ML estimates (not simulated directly).

Within ML-DFT-r2SCAN, Mg4ZnGa in P4/mmm is found to have a mean linear thermal expansion at 300 K of 20.3 ppm/K.

Within ML-DFT-PBEsol, Ag2S4SbY in P2/m is found to have a bulk modulus of 73 GPa.

Within ML-DFT-r2SCAN, Al6Ni9IrPt5 in Im-3m is found to have an energy of formation of -0.62 eV/atom.

Within ML-DFT-r2SCAN, Hf0.67Lu0.24La0.09O1.835 glass (remark: a learned potential made the glass) is found to have a static dielectric constant of 18.5.

the Ca3SiO(110)/BaCu2O2(001) interface was studied in ML-r²SCAN+rVV10 with HSE06 band edges, where its valence offset (film less substrate) equals 2.57 eV.

Substitutional lithium on the strontium site (Li_Sr) in F2Sr2Te in I4/mmm (defect formation energy minimized over growth conditions) was studied in ML-r²SCAN with HSE06 band edges (remark: further charges may be stable), where its formation energy with Fermi level in mid gap equals 0.06 eV.

Within ML-DFT-PBEsol, the Ti-Mn-Co-Be compound Ti2MnCo2Be in P312 is found to have a bulk modulus of 198 GPa.

Within ML-r²SCAN+rVV10, C13H14CdBr2N2 in P2/c is found to have an energy of formation of -0.13 eV/atom.

Within ML-DFT-r2SCAN, the (10-1) surface of calcium gold tantalum oxide Ca2AuTaO6 in P21/m is found to have a surface energy of 1.05 J/m2.

the single-layer HfS2/Bi(0001) interface was studied in ML-r²SCAN+rVV10, where its unrelaxed work of separation equals 0.29 J/m².

the Co-Cu-Be compound CoCu3Be8 in R3m was studied in ML-DFT-r2SCAN, where its shear modulus equals 136 GPa.

Within ML-DFT-r2SCAN, the (101) surface of SrSnBi2 in I4/mmm is found to have a surface energy of 0.37 J/m2.